# Approximate values from a learned model

Crystal; Symmetry; System; Theory; VBM depth below vacuum [eV]
Cs3GdTe3; C2/m; (11-1) surface; ML-r2SCAN; 3.7
TiGe₂N₄; I-42d, tetragonal; (112) slab; ML-r2SCAN; 5.5
Th₂PtO₆; P-3m1, trigonal; (0001) slab; ML-r2SCAN; 5.5
LiZr₃V₁₀O₂₅; I2₁3, cubic; (110) slab; ML-r2SCAN+U; 5.2